# Output of a DFT surrogate for known or invented materials (not calculations)

[ML-DFT (r2SCAN)] a-(HfO2)0.443(ZrO2)0.42(Nb2O5)0.136 (remark: a learned potential made the glass): static dielectric constant = 21.8
[ML-DFT (r2SCAN)] a-(La2O3)0.316(HfO2)0.276(PbO)0.237(SiO2)0.171 (remark: a learned potential made the glass): static dielectric constant = 21.1
[ML-DFT (r2SCAN)] a-(Al2O3)0.527(TiO2)0.229(ZrO2)0.198(HfO2)0.046 (remark: a learned potential made the glass): static dielectric constant = 13.1
[ML-DFT (r2SCAN)] amorphous Sb57S22Zr21 (remark: a learned potential made the glass): static dielectric constant = 33.0
[ML-DFT (r2SCAN)] amorphous Sr71Al29 oxynitride with 19% N (remark: a learned potential made the glass): static dielectric constant = 13.8
[ML-DFT (r2SCAN)] a-Si0.65B0.29Al0.06O1.396N0.286 (remark: a learned potential made the glass): static dielectric constant = 4.33
[ML-DFT (r2SCAN)] a-(In2O3)0.867(ZnO)0.095(P2O5)0.038 (remark: a learned potential made the glass): static dielectric constant = 15.7
[ML-DFT (r2SCAN)] a-(In2O3)0.45(GeO2)0.45(Ga2O3)0.101 (remark: a learned potential made the glass): static dielectric constant = 13.3
[ML-DFT (r2SCAN)] amorphous Si61Te39 oxide (remark: a learned potential made the glass): static dielectric constant = 8.3
[ML-DFT (r2SCAN)] amorphous Ta91Pt9 oxide (remark: a learned potential made the glass): static dielectric constant = 19.2
[ML-DFT (r2SCAN)] amorphous Ni60B40 oxide (remark: a learned potential made the glass): static dielectric constant = 8.3
[ML-DFT (r2SCAN)] a-(ZnO)0.78(B2O3)0.22 (remark: a learned potential made the glass): static dielectric constant = 9.4